{"formula": "KNbO3/KSbO3 on SrTiO3(001)", "xc": "an ML model of a dielectric-dependent hybrid+SOC", "remark": "this method failed a lab check", "valence band offset Ev(KNbO3) − Ev(KSbO3) [eV]": 0.33}
{"formula": "monoclinic BaZrSi2O7", "sg": "P21/c, #14", "xc": "ML-DFT-r2SCAN", "remark": "without LO-TO splitting", "ω_max(Γ) [1/cm]": 1095}
{"formula": "crystalline Hf3PdN4/a-HfO2 interface", "xc": "ML-DFT-r2SCAN", "remark": "a learned potential made the glass", "unrelaxed work of adhesion [J/m²]": 2.38}
{"formula": "AlPt", "sg": "P4/mmm", "case": "(001) surface", "xc": "ML-DFT-r2SCAN", "γ_surf [J/m²]": 1.71}
{"formula": "Hf (0001) in contact with In2O3 (11−20) (corundum type)", "xc": "ML-r²SCAN+rVV10", "remark": "this method failed a lab check", "work of interfacial separation per unit area [J/m²]": 4.51}
{"formula": "amorphous Co68P26Mo6", "xc": "ML-DFT-r2SCAN", "remark": "a learned potential made the glass", "formation energy per atom [eV atom⁻¹]": -0.17}
{"formula": "rhombohedral LiCu3O2", "sg": "R-3m, #166", "case": "C_O", "xc": "ML-DFT-HSE06", "remark": "further charges may be stable", "(0/1-) CTL above the VBM [eV]": 1.25}
{"formula": "2L-CuBiAs2Se6 (SG 148)", "xc": "ML-r²SCAN+rVV10", "remark": "this method failed a lab check", "separation work [J/m²]": 0.301}